a film of AgMg(110) on thortveitite-structured Y2Si2O7(110) was studied in ML-r2SCAN+rVV10 with HSE06 band edges, where its barrier height Φ_Bn equals 1.8 eV.
Within ML-r2SCAN+rVV10 with HSE06 band edges, a film of Ni(111) on wolframite-structured ZnWO4(010) is found to have a barrier height Φ_Bn of 0.6 eV.
Within ML-r2SCAN+rVV10 with HSE06 band edges, a film of Ba(110) on scheelite-structured CaWO4(112) is found to have a barrier height Φ_Bn of 0.5 eV.
a film of Pb(001) on Sr-terminated orthorhombic perovskite-structured SrZrO3(101) was studied in ML-r2SCAN+rVV10 with HSE06 band edges, where its barrier height Φ_Bn equals 2.1 eV.
a film of Zn(0001) on scheelite-structured HfGeO4(112) was studied in ML-r2SCAN+rVV10 with HSE06 band edges, where its barrier height Φ_Bn equals 2.7 eV.
Mo(110) on Sr-ended SrHfO3(101) (orthorhombic perovskite structure) was studied in ML-r2SCAN+rVV10 with HSE06 band edges, where its barrier height Φ_Bn equals 1.8 eV.
a film of Zr(0001) on lithium niobate-structured LiNbO3(11−20) was studied in ML-r2SCAN+rVV10 with HSE06 band edges, where its barrier height Φ_Bn equals 0.7 eV.
Within ML-r2SCAN+rVV10 with HSE06 band edges, a film of Nb(110) on wolframite-structured MgWO4(010) is found to have a barrier height Φ_Bn of 0.5 eV.
Within ML-r2SCAN+rVV10 with HSE06 band edges, a film of CuZn(110) on orthorhombic perovskite-structured YAlO3(100) is found to have a barrier height Φ_Bn of 3.3 eV.
Os(0001) on SrMoO4(001) (scheelite structure) was studied in ML-r2SCAN+rVV10 with HSE06 band edges, where its barrier height Φ_Bn equals 1.2 eV.
Within ML-r2SCAN+rVV10 with HSE06 band edges, CuAu(101) on HfO2(210) (polar orthorhombic hafnia structure) is found to have a barrier height Φ_Bn of 3.0 eV.
Bi(0001) on SiO2(001) (α-cristobalite structure) was studied in ML-r2SCAN+rVV10 with HSE06 band edges, where its barrier height Φ_Bn equals 3.0 eV.